Estimates, from a fitted model

# ML-estimated fundamental band gap [eV]; ML-estimated formation energy [eV/atom]
CdSiSb2: 0.99 -0.03
rubidium yttrium molybdenum oxide RbYMo2O6: 0.95 -2.52
Ge0.82Sn0.18O2 [P4_2/mnm]: 4.33 -1.98
lutetium tin hafnium oxide Lu2Sn1.9Hf0.1O7 [Fd-3m]: 4.84 -2.91
neodymium yttrium sulfide NdY3S6: 2.33 -2.39
niobium chromium thallium sulfide Nb1.9Cr0.1Tl4S11: 1.64 -0.55
potassium calcium aluminum oxide K2Ca2Al4O9: 5.91 -3.18
NdInS2O: 2.25 -2.03
CdLiS3Sc: 2.66 -1.55
TlBi0.8Sb0.2P2Se6: 1.36 -0.27
strontium gadolinium platinum oxide SrGd2PtO5: 3.01 -2.95
LaMgDy5O10 [P21/c]: 5.52 -3.78
CaCrS0.8O3.2: 2.64 -2.41
FeGe4P4: 0.94 -0.22
BaTi0.6Zr0.4O3: 3.21 -3.54
CrCdNi2N4: 0.54 -0.04
Ba2FePO6: 2.42 -2.82
CoP2Pb2O8: 3.55 -2.04
copper iridium platinum sulfide CuIrPtS4: 0.63 -0.45
MgCu2Si0.98Ge0.02S4: 3.19 -0.88
NdKP2S6: 2.99 -1.18
RbGa: 0.92 -0.17
Cu0.98Ag0.02SbS2: 1.40 -0.32
zinc cadmium sulfide Zn0.04Cd0.96S: 2.46 -0.79
cesium barium copper selenide Cs6Ba4Cu12Se13: 1.90 -1.00
aluminum gallium nitride Al0.33Ga0.67N: 4.10 -1.03
SrSb4S7: 1.50 -0.63
chromium magnesium oxide CrMg2O5: 2.49 -2.41
YN5Si3: 4.64 -1.46
calcium lanthanum niobium oxide Ca2LaNbO6: 4.05 -3.38
Tb2CoMn0.75Re0.25O6: 1.17 -2.83
rubidium indium telluride RbInTe2 [C2/c]: 2.01 -0.80